Machine-learning estimates, not calculations

At the surrogate hybrid DFT (HSE06) level, Cl_O-Be_i in corundum (Al2O3) shows a binding energy (positive if they attract) (Cl_O(+1) + Be_i(+2) → Cl_O–Be_i(+3)) of -0.56 eV.

At the estimated hybrid DFT (HSE06) level, Li_Hf-Y_Hf in monoclinic HfO2 shows a binding energy (positive if they attract) (Li_Hf(+1) + Y_Hf(0) → Li_Hf–Y_Hf(+1)) of 0.97 eV.